Lu5W2N5 (R-3, No. 148), W vacancy hopping, path: the easiest / ML-r2SCAN on a learned potential's paths / Em: 3.77 eV
Sc6WO12 (R-3, No. 148), Sc vacancy hopping, ion charge: 3, path: the easiest / ML-HSE06 on a learned potential's paths / Em: 2.26 eV
Ni6Mo5P2O29 (Pbcn, No. 60), Ni vacancy hopping, ion charge: 3, path: the easiest / ML-r2SCAN+U on a learned potential's paths / Em: 1.84 eV
CaCo4O7 (C2/c), Ca migration by the interstitial mechanism, charge: 2, path: the easiest / ML-HSE06 on a learned potential's paths / Em: 0.69 eV